Estimates, from a fitted model

compound | ML-estimated bandgap [eV]
HgBeSe₂, 1.7
Rb₂Hg₃Pb₂Se₈, 1.5
HfBa₂Te₂S₂, 1.0
PdCo₂F₆, 3.7
Cu₃Cd₂Al₃S₈, 2.7
Tl₃.₆Li₀.₄CdI₆, 2.8
Mg₂.₄Zn₀.₆Sb₂, 0.67
Au₆Rb₄Te₅, 1.5
CsCa₀.₉₉Tm₀.₀₁Br₃, 6.6
SrLi₂SnTe₀.₄S₃.₆, 2.5
Cu₁.₉₂O₀.₉S₀.₁₇₂₈Se₀.₀₀₇₂, 2.2
ZnSe0.75Te0.25, 2.3
monoclinic HoLi₃Br₆O₁₈ (No. 14), 5.1
MnCs₂Ge₃Se₈, 2.0
LiSn₂Se₄, 1.0
Co₂La₂Se₂S₃, 0.8